Surrogate-model predictions

estimated r2SCAN+rVV10 predicts that a CuBSe₂ (103)/CaPtO₃ (001) stack has a work of separation of 1.09 J/m².

estimated r2SCAN+rVV10 gives a FePd (001)/TaB₂ (10-11) stack a work of separation of 3.8 J/m².

estimated r2SCAN+rVV10 predicts that a Na (111)/V₃Sn (111) stack has a work of separation of 1.14 J/m².

estimated r2SCAN+rVV10 gives a BaS₃ (100)/tetragonal HfO₂ (001) stack a work of separation of 0.66 J/m².

estimated r2SCAN+rVV10 gives a Ta₅N₆ (0001)/SrPd₅ (0001) stack a work of separation of 3.54 J/m².

estimated r2SCAN+rVV10 predicts that a Ca₄As₂O (103)/CdTe (110) stack has a work of separation of 0.82 J/m².

estimated r2SCAN+rVV10 gives Pm-3m HoRh(110) on Ibam Ti6Ge5(011) a work of separation of 2.86 J/m².

estimated r2SCAN+rVV10 gives an YB₆ (110)/Ba₃As₂O₈ (01-12) stack (remark: this method failed a lab check: work of separation) a work of separation of 1.59 J/m².